Source of all values: a machine-learned model estimating the named method's output, not calculations or measurements. Some random noise has been added.

ML-estimated r2SCAN+rVV10 | Cu(111) in contact with HfGeO4(001) across an interface containing 4.3 carbon atoms per square nanometre (remark: this method failed a lab check: a work of adhesion's change between two substrates) | relaxed separation work | 0.8 J/m²
For an interstitial aluminum atom at the interface that Si(001) forms with TaAl3 (remark: an idealized interface), ML-estimated r2SCAN meta-GGA gives the segregation energy (dopant energy at the best interface site minus that inside the semiconductor) as -1.03 eV.
For a system consisting of the silver–palladium complex (Ag$_\text{Si}$–Pd$_\text{i}$) in elemental silicon-I, the ML-estimated HSE06 hybrid DFT binding energy (neutral pair from neutral constituents, isolated defects minus complex) is about 1.43 eV.
At the ML-estimated r2SCAN meta-GGA level, the energy of segregation (dopant at the optimal interface site minus dopant in the semiconductor) for an interstitial sodium atom at the interface between a-Y0.9Hf0.1O1.55 and SiGe3(001) (remark: an idealized interface; a learned potential made the glass) is about -3.7 eV.
The ML-estimated r2SCAN meta-GGA prediction for the minimum segregation energy (interface minus semiconductor interior, at the most favourable site) of the selenium-on-Si substitution at the boundary between Si(001) and a film of Y2Au (relaxed from COD 2018284) (remark: an idealized interface) is -4.4 eV.
The association energy for neutral defects (positive means attraction) for the (Bi_{Si}–Crᵢ) defect complex in zinc blende Si₀.₅Ge₀.₅ (compositionally ordered alloy), according to ML-estimated HSE06 hybrid DFT, is -0.1 eV.
For a Ti_B-Va_B pair in cubic BAs, the ML-estimated HSE06 hybrid DFT E_b (energy released on pairing) for neutral defects is 3.2 eV.
When substitutional chlorine on the oxygen site next to substitutional vanadium on the scandium site in cubic scandium sesquioxide (Ia-3) is treated with ML-estimated HSE06 hybrid DFT, the binding energy E_b (neutral pair from neutral constituents, positive = bound) is about 0.0 eV.
According to ML-estimated r2SCAN meta-GGA, the minimum segregation energy (interface minus semiconductor interior, at the most favourable site) for Re (hcp) on Ge(001) with the Bi_Ge substitutional defect at the interface (remark: an idealized interface) equals -1.12 eV.
Density functional theory with ML-estimated r2SCAN meta-GGA puts the dopant segregation energy (positive if the dopant prefers the semiconductor interior to every interface site) for a single gold interstitial at the Si(001) face beneath a layer of a-Sc0.8Y0.2O1.5 (remark: an idealized interface; a learned potential made the glass) at -1.3 eV.
